1. crystalline TaBiC2 gate electrode on ZrO2: ML-r²SCAN (remark: a learned potential made the glass; this method failed a lab check) effective work function of the metal on the dielectric 4.31 eV